Neural-network predictions for real and hypothetical materials

[ML-r2SCAN meta-GGA] (001)-oriented Ba9Ti2Si3O19 surface [P-1, #2]: ionization energy = 3.80 eV
[ML-r2SCAN+U] HfTiO4 [P2/c], (111) surface: ionization energy = 7.45 eV
[ML-r2SCAN+rVV10] barium lanthanum protactinium arsenide Ba2LaPaAs4 [P2/m, #10]: shear modulus = 35.1 GPa
[ML-r2SCAN meta-GGA] ruthenium tantalum oxide RuTaO4 [C2/m, #12], neutral O vacancy (V_O), O-rich: formation energy = 4.32 eV
[ML-r2SCAN+rVV10 with HSE06 band edges] zirconium diselenide monolayer contacted by tantalum (111) (remark: this method failed a lab check): electron barrier = 0.41 eV
[ML-r2SCAN with HSE06 band edges] calcium indium phosphide Ca5In2P6 [Pbam, #55], Si atom occupying a P lattice site (Si_P) (remark: further charges may be stable): transition level above valence band (+1/0) = 0.10 eV
[ML-HSE06 hybrid DFT] strontium tantalum copper arsenide SrTaCu2As3 [P222_1, #17]: estimated band gap = 0.10 eV
[ML-r2SCAN+rVV10 with HSE06 band edges] copper zinc hafnium sulfide Cu2ZnHfS4 [I-42m, #121], Cu vacancy (V_Cu) (remark: further charges may be stable): transition level above valence band (0/-1) = 0.12 eV
[ML-HSE06 hybrid DFT] (ClOF2)(PF6) [Pna2_1, #33]: estimated band gap = 5.41 eV
[ML-r2SCAN meta-GGA] lithium barium sulfide LiBa2S [Cmme, #67], (001) surface plane: work function = 2.43 eV
[ML-r2SCAN meta-GGA] Sr2CdAs2 [Cmc21]: mean lattice thermal conductivity with one isotope of each element at 300 K by the Boltzmann equation in r2SCAN = 1.76 W/(m K)
[ML-r2SCAN+rVV10] hexagonal molybdenum diselenide (0001) covered by rhombohedral trinickel diselenide (01-12) (remark: this method failed a lab check): work of separation = 0.38 J/m²
[ML-r2SCAN meta-GGA] a-SiO2/a-HfO2 (oxide layer: 75% Be + 25% Sr) (remark: a learned potential made the glass; this method failed a lab check; the HfO2 is largely crystalline): threshold shift = -0.315 V
[ML-r2SCAN with HSE06 band edges] ZnGaAsS [R3m, #160], Sn atom occupying an As lattice site (Sn_As) (remark: further charges may be stable): transition level above valence band (0/-1) = 0.55 eV
[ML-r2SCAN+rVV10 with HSE06 band edges] ordered MgTe0.5Se0.5 [Cm, #8], N atom occupying a Se lattice site (N_Se) (remark: further charges may be stable): transition level above valence band (0/-1) = 0.47 eV
[ML-DFT (PBEsol)] V3Ge4C [C2/c]: estimated band gap = 0.00 eV
[ML-HSE06 with spin–orbit coupling] ZnSe0.8125Te0.1875/CdSe on In0.75Ga0.25P(110) (remark: this method failed a lab check): electron barrier from the first layer into the second = -0.66 eV
[an ML model of a dielectric-dependent hybrid with spin–orbit coupling] interface of SrTi0.75Zr0.25O3 with PbTi0.75Zr0.25O3 grown on SrTiO3(001) (remark: this method failed a lab check): hole barrier from the first layer into the second = -1.14 eV
[ML-evGW0] MgZrAs2 [Pna21]: estimated band gap = 1.54 eV
[ML-HSE06 with spin-orbit coupling where it matters, over all directions] Ni5Zn2O7 [R-3m]: electron effective mass = 0.34 electron masses
[ML-r2SCAN+U] ZnMnTeO6 [P312]: shear modulus = 65 GPa
[ML-r2SCAN meta-GGA] (101)-oriented Tm(SeO3)F surface [Pnma, #62], from the bulk band edges (remark: 4f levels left out): ionization energy = 7.62 eV
[ML-r2SCAN+rVV10 with HSE06 band edges] molybdenum diselenide monolayer contacted by iron (110) (remark: this method failed a lab check): electron barrier = 0.79 eV
[ML-r2SCAN meta-GGA] Li3Ti6Te2Ir10 [P6_3/mmc, #194]: bulk modulus = 174 GPa
[ML-r2SCAN meta-GGA] CuZnTi(PO4)3 [R3c, #161], neutral Ti vacancy (V_Ti), Ti-rich: formation energy = 15.29 eV
[ML-r2SCAN with HSE06 band edges] 3C-SiC (001)/niobium diboride interface (remark: this method failed a lab check): electron barrier = 0.50 eV
[ML-r2SCAN meta-GGA] (103)-oriented La5GeSi2 surface [I4/mcm, #140]: surface energy = 0.93 J/m²
[ML-r2SCAN meta-GGA] C11H11NO4 [P2_1, #4]: hole mass = 9.3 m_e
[ML-r2SCAN meta-GGA] Li5Ca4Be6P5H10 [P2_1/m, #11]: bulk modulus = 53 GPa
[ML-r2SCAN+rVV10 with HSE06 band edges] cubic strontium titanate (100)/orthorhombic calcium scandate (001) interface: valence offset (film less substrate) = 0.16 eV
[ML-r2SCAN with HSE06 band edges] Be2GeON2 [Pmc21], Mg on Be's site, in the growth that favours it most (remark: further charges may be stable): formation energy with Fermi level in mid gap = 1.01 eV
[ML-r2SCANh] BaAg(SeO3)2 [C2/c, #15]: electronic permittivity = 3.60